Properties predicted by machine learning for real and hypothetical materials

compound & space group & theory & average interband dielectric loss factor ε″ over the 800–2500 nm band \\
\hline
CuIr₆Ti₅ & P3m1, no. 156 & ML-r2SCAN meta-GGA & 32 \\